Neural-network predictions for possibly hypothetical materials

Calculations on PdGa5 deposited on Si (100), with interfacial In with ML-r2SCAN meta-GGA yield an interfacial energy of 0.7 J m-2.

With ML-r2SCAN meta-GGA, we obtain for PtIn2 deposited on Ga2AsP (110) an interfacial energy of 1.0 J m-2.

Calculations on CuAl2 deposited on ZnSe (001) with ML-r2SCAN meta-GGA yield an interfacial energy of 0.6 J m-2.

With ML-r2SCAN meta-GGA, we obtain for Pt2Ge deposited on GaSb (100) an interfacial energy of 0.1 J m-2.

With ML-r2SCAN meta-GGA, we obtain for V3B2 on AlGaN2(10-10) an interfacial energy of 2.1 J m-2.

With ML-r2SCAN meta-GGA, we obtain for LaRh2 on ZnSe(001) an interfacial energy of -0.6 J m-2.

Calculations on VGe2 deposited on 3C-SiC (100) with ML-r2SCAN meta-GGA yield an interfacial energy of 2.2 J m-2.

Calculations on Gd3Si5 on InP(110) with ML-r2SCAN meta-GGA yield an interfacial energy of -0.2 J m-2.

With ML-r2SCAN meta-GGA, we obtain for PtGa2 deposited on AlN (000-1) an interfacial energy of 1.9 J m-2.

With ML-r2SCAN meta-GGA, we obtain for PtSn4 on β-Ga2O3(001) an interfacial energy of 1.2 J m-2.

Calculations on WIr deposited on BAs (001) with ML-r2SCAN meta-GGA yield an interfacial energy of 1.5 J m-2.

With ML-r2SCAN meta-GGA, we obtain for HfPd3 deposited on ZnO (000-1) an interfacial energy of 0.0 J m-2.